A fitted model's guesses for real and hypothetical materials (not calculations)

We ran ML-r2SCAN+U+rVV10 shifted to the HSE06 gap on triclinic YTlIn2Cl6 in P-1 and found that its α at 589 nm (direct transitions only) is 0.0 per μm.
When orthorhombic PbHF3 in Cmce is calculated with ML-r2SCAN shifted to the HSE06 gap, the α at 589 nm (direct transitions only) is 0.0 per μm.
When hexagonal ScGdGe2O7 in P6_3/mcm is calculated with ML-r2SCAN shifted to the HSE06 gap + SOC, the α at 589 nm (direct transitions only) is 0.0 per μm.
We ran ML-r2SCAN+U shifted to the HSE06 gap on SrCrSi3RuO10 in C2/c and found that its α at 589 nm (direct transitions only) is 0.0 per μm.
When orthorhombic Mg3Cs2S4 in Ibam is calculated with ML-r2SCAN+rVV10 shifted to the HSE06 gap, the α at 589 nm (direct transitions only) is 0.0 per μm.
When triclinic Al4Bi2SrO10 in P-1 is calculated with ML-r2SCAN shifted to the HSE06 gap, the α at 589 nm (direct transitions only) is 0.0 per μm.
We ran ML-r2SCAN shifted to the HSE06 gap on orthorhombic Sn2Ga9KO16 in Pnnm and found that its α at 589 nm (direct transitions only) is 0.0 per μm.
When monoclinic CaPbRb2Cl6 in P2_1/c is calculated with ML-r2SCAN shifted to the HSE06 gap + SOC, the α at 589 nm (direct transitions only) is 0.0 per μm.